Output of a DFT surrogate for known or invented materials.

compound; theory; remark; tensile modulus [GPa]
amorphous Al84B12La4 oxide; ML-r2SCAN+rVV10; a learned potential made the glass; 140
amorphous Ba76C15Co9 at 2.483 g/cm³; ML-r2SCAN+rVV10; a learned potential made the glass; 29
amorphous As32Ta16Se52; ML-r2SCAN+rVV10; a learned potential made the glass; 24
amorphous Si48Mg34Mn18 oxide; ML-r2SCAN+rVV10; a learned potential made the glass; 80